Estimates for ideal, clean interfaces

According to ML-estimated r2SCAN+rVV10, a diyttrium carbide (10-14)/Nb3Au(100) junction has a work of separation of 2.87 J/m².